Estimates only: a machine-learned model predicted what each named method would give, and no value below is a calculation or measurement. Some random noise has been added.

Here the interface segregation energy (lowest-energy interface site minus semiconductor bulk site) for one Nb atom in an interstitial position at an interface site in the WC (WC type)/Si(001) stack (remark: an idealized interface) is given by surrogate r2SCAN as -1.5 eV.
We consider the first-neighbour pair formed by the O_C substitutional defect and the Ti interstitial in SiC (P63mc), for which the surrogate HSE06 pairing energy (isolated neutral defects minus neutral pair, positive if bound) is 1.94 eV.
Going by surrogate HSE06, the neutral-state binding energy for a single Si atom replacing N directly beside one Cu atom in an interstitial position in wurtzite GaN should be about 3.04 eV.
Evaluating the binding energy (energy released when two neutral defects form a neutral pair) for the nearest-neighbour configuration of a single H atom replacing Si and Pd at a site normally held by Si in SiGe, ordered as zinc blende (the real alloy is random) with surrogate HSE06 gives 1.4 eV.
